Predictions of a model fitted to DFT:

When the Sr3Sn2O7(100) [Cmcm]/Sb2Se3(100) [Pnma] heterointerface is calculated with ML-r²SCAN+rVV10 with HSE06 band edges, the conduction offset (film less substrate) is 1.58 eV.
We ran ML-DFT-r2SCAN on Pd5WO13 [P-1] and found that its predicted band gap with spin-orbit coupling is 0.46 eV.
When V on Zn's site in Cd3ZnTe4 [P-43m] (in the growth that favours it most) is calculated with ML-r²SCAN+rVV10 with HSE06 band edges (remark: further charges may be stable), the formation energy with Fermi level at valence band top (charge -1) is 3.30 eV.
We ran ML-r²SCAN+rVV10 on Si4Se3Ti [Pmn2_1] and found that its volume is 20.7 Å³/atom.